At the ML-r²SCAN+rVV10 with HSE06 band edges level, the tetragonal AlGaAs2 (001) [zincblende (100)]/trigonal Hf2N2S (0001) interface shows an Ev(AlGaAs2) - Ev(Hf2N2S) of 0.92 eV.

At the ML-r²SCAN+rVV10 level, Fm-3m Co2MnGa(110) on C2/c ZrMo2O8(001) (remark: this method failed a lab check) shows a work of separation per unit area of 1.45 J/m².

At the ML-r²SCAN+U level, CdF6Si [R-3, No. 148] (at 300 K) shows an isotopically pure lattice thermal conductivity of 2.54 W/(m K).

According to ML-r²SCAN, quasi-harmonic to first order, In13Pd3 [C2, No. 5] has a direction-averaged linear expansion coefficient αL(300 K) computed with the r2SCAN functional of 18.8 ×10⁻⁶ K⁻¹.

According to ML-DFT-HSE06, melt-quenched amorphous Mg25Si17.4O53.6N4 (remark: a learned potential made the glass) has an estimated gap with tail states of 4.61 eV.

At the ML-r²SCAN+rVV10 level, the (21-30) surface of LaAlZn3 [P63/mmc] shows a workfunction of 3.77 eV.

At the ML-r²SCAN+rVV10 with HSE06 band edges level, the trigonal MgI2 (0001)/cubic SnF3 (111) interface shows an Ev(MgI2) - Ev(SnF3) of 0.67 eV.

According to ML-r²SCAN with HSE06 band edges, an O interstitial in Zn4H7C8NO3 [P3, No. 143] (in the growth that favours it most) (remark: further charges may be stable) has a defect formation energy at mid-gap of 2.29 eV.

According to ML-r²SCAN+rVV10 with HSE06 band edges, P4/mmm TaRu(110) on R-3m Bi2Te3(0001) (remark: this method failed a lab check) has a Schottky barrier height for electrons of -0.62 eV.

At the ML-DFT-r2SCAN level, AlSi2Sr [P-3m1, No. 164] shows an electrical resistivity at 300 K of 41.0 uOhm cm.

According to ML-DFT-r2SCAN, a LaOs2/ZnTe (110) Schottky contact has an interfacial energy γ of -0.95 J/m².

At the ML-r²SCAN+rVV10 with HSE06 band edges level, PbFCl-type BaHCl (001) covered by fcc Pd (110) (remark: this method failed a lab check) shows a Schottky barrier height for electrons of 2.22 eV.